To the reader: each result here is what a machine-learned model estimates the named functional would give, not a calculation or measurement. Some random noise has been added.

ML-estimated r2SCAN solute segregation energy (energy with the dopant at its preferred interface site less that with it in the semiconductor) for a single Zr interstitial at the junction of V and Si(110) (remark: an idealized interface): -2.8 eV.
For the Ge_Si substitutional defect placed at the Nb3Ge-on-Si(111) interface (remark: an idealized interface), the ML-estimated r2SCAN dopant segregation energy (positive if the dopant prefers the semiconductor interior to every interface site) is about 0.08 eV.
The ML-estimated r2SCAN functional places the interface segregation energy (referenced to the dopant inside the semiconductor, negative if the best interface site attracts it) for an interstitial Ag atom at the boundary between Si(111) and a film of W5Si3 (W5Si3 type) (remark: an idealized interface) at -2.3 eV.
We report the ML-estimated HSE06 sequential binding energy (energy with which the preformed neutral cluster holds one further neutral interstitial) for N at an interstitial site trapped by a vacancy with two In on neighbouring lattice sites in Ge (Fd-3m) as 3.86 eV.
